Estimates, from a fitted model

For each compound: ML-estimated band gap [eV]; ML-estimated volume per atom [Å³]; ML-estimated formation enthalpy [eV/atom]; ML-estimated bulk modulus K [GPa]
Sr0.99SeGe0.01: 3.93, 30, -2.31, 47.0
La1.92Nd0.08O3: 5.37, 17.4, -3.74, 115
CaCu2SnS4 (P31): 1.90, 22, -0.90, 58
LiLa6YTe3S8: 2.02, 26, -2.24, 61
Cu0.6Ag1.4BiSbS4 (Pnma, No. 62): 1.16, 23, -0.28, 42.7
Sn0.95Ge0.05Se: 0.85, 27, -0.44, 33.8
As3Cd2O: 0.89, 22, -0.42, 58
Ag2In4Te7: 0.84, 33, -0.34, 29.4
Bi2Cs2HgTe5: 0.62, 39, -0.56, 19.9
Ce8.64La0.36Sb5O5: 0.70, 25, -2.36, 68
Sr2Si0.8Ge0.2O4: 5.92, 14.1, -3.28, 92
Ba2MgO6S: 5.71, 13.4, -2.76, 103
ZrS0.24Se1.76: 1.08, 25, -1.54, 37.3
EuIn2As1.8Sb0.2: 0.07, 28, -0.73, 51
In0.3Ga1.7S3: 3.08, 22, -0.96, 43.0
Ag2MnO2Pb2Se2 (I4/mmm, No. 139): 0.90, 19.0, -0.80, 62
Zn0.9Zr0.1O: 3.41, 12.3, -2.01, 138
Na3PrCl6: 6.17, 26, -2.34, 22.3
Ce0.1La0.9In3S6: 1.21, 23, -1.16, 66
Cd0.92Mn0.08S (P63mc, No. 186): 2.58, 25, -0.78, 61
BaCeNiSe3 (Cmcm, No. 63): 1.10, 26, -1.75, 47.9
Na0.8K1.2ReF6: 3.09, 15.0, -2.69, 32.2
Li2As: 1.06, 16.1, -0.70, 37.3
Mg2SbN3: 2.76, 13.4, -0.56, 116